# Predictions of a model fitted to DFT for known or invented materials

[ML-r2SCAN with HSE06 band edges] FeLaO₃ in Pnma, lanthanum-on-iron antisite defect (remark: further charges may be stable): (+1/0) level relative to the valence band maximum = 0.68 eV
[ML-r2SCAN with HSE06 band edges] CdCu₂SiSeS₃ in Cm, magnesium at the copper position (remark: further charges may be stable): (+1/0) level relative to the valence band maximum = 2.05 eV
[ML-HSE06] Hf3ZrSe8 in R-3m, Ta on Hf's site (remark: further charges may be stable): (+1/0) level relative to the valence band maximum = 0.80 eV
[ML-r2SCAN with HSE06 band edges] MgCdTe2 in R3m, F on Te's site (remark: further charges may be stable): (+1/0) level relative to the valence band maximum = 1.58 eV
[ML-r2SCAN with HSE06 band edges] WY₂O₆ in Pmn2₁, tungsten interstitial (remark: further charges may be stable): (+1/0) level relative to the valence band maximum = 3.94 eV
[ML-r2SCAN with HSE06 band edges] Al₄GaN₅ in P2₁, aluminum interstitial (remark: further charges may be stable): (+1/0) level relative to the valence band maximum = 4.39 eV
[ML-r2SCAN+rVV10 with HSE06 band edges] MgHg3Te4 in P-43m, La on Hg's site (remark: further charges may be stable): (+1/0) level relative to the valence band maximum = 0.76 eV
[ML-HSE06] CdLu₂Se₄ in Pnma, selenium interstitial (remark: further charges may be stable): (+1/0) level relative to the valence band maximum = 0.36 eV
[ML-DD-RSH-CAM] Ba₃Te₂O₉ in P6₃/mmc, antimony at the tellurium position (remark: further charges may be stable): (+1/0) level relative to the valence band maximum = 1.42 eV
[ML-HSE06] Sr2GaSbO6 in I4/m, Fe on Ga's site (remark: further charges may be stable): (+1/0) level relative to the valence band maximum = 0.51 eV
[ML-HSE06] In3AlAs4 in P-43m, Sn on In's site (remark: further charges may be stable): (+1/0) level relative to the valence band maximum = 1.05 eV
[ML-DD-RSH-CAM] GaMgAgSe₃ in Cm, chromium at the magnesium position (remark: further charges may be stable): (+1/0) level relative to the valence band maximum = 0.15 eV
[ML-r2SCAN with HSE06 band edges] Zn₂Al₄SrO₉ in P1, oxygen interstitial (remark: further charges may be stable): (+1/0) level relative to the valence band maximum = 0.90 eV
[ML-HSE06] LaN in P63mc, La on N's site (remark: further charges may be stable): (+1/0) level relative to the valence band maximum = 1.68 eV
[ML-DD-RSH-CAM] SnS₂ in R3̄m, sulfur vacancy (remark: further charges may be stable): (+1/0) level relative to the valence band maximum = 1.64 eV
[ML-DD-RSH-CAM] Ag₃BO₃ in R3̄c, praseodymium at the silver position (remark: further charges may be stable; 4f levels left out): (+1/0) level relative to the valence band maximum = 2.80 eV
[ML-HSE06] trigonal K₂GeF₆, sulfur at the fluorine position (remark: further charges may be stable): (+1/0) level relative to the valence band maximum = 3.63 eV
[ML-HSE06] InCuGe₂P₄ in P4̄2₁m, carbon at the phosphorus position (remark: further charges may be stable): (+1/0) level relative to the valence band maximum = 0.01 eV
[ML-r2SCAN+rVV10 with HSE06 band edges] LiInSb4 in Pnma, Sb on Li's site (remark: further charges may be stable): (+1/0) level relative to the valence band maximum = 0.55 eV
[ML-HSE06] FeLiSe₂ in P4̄2m, iron interstitial (remark: further charges may be stable): (+1/0) level relative to the valence band maximum = 1.77 eV
[ML-HSE06] CdSiN₂ in I4̄2d, silicon interstitial (remark: further charges may be stable): (+1/0) level relative to the valence band maximum = 2.84 eV
[ML-r2SCAN+rVV10 with HSE06 band edges] CuSbS₃ in R3̄, magnesium at the copper position (remark: further charges may be stable): (+1/0) level relative to the valence band maximum = 0.81 eV
[ML-r2SCAN with HSE06 band edges] C₁₆H₁₃BN₂ in P2₁, nitrogen interstitial (remark: further charges may be stable): (+1/0) level relative to the valence band maximum = 0.53 eV
[ML-HSE06] NpCuKS₃ in Cmcm, sulfur-on-neptunium antisite defect (remark: further charges may be stable): (+1/0) level relative to the valence band maximum = 0.42 eV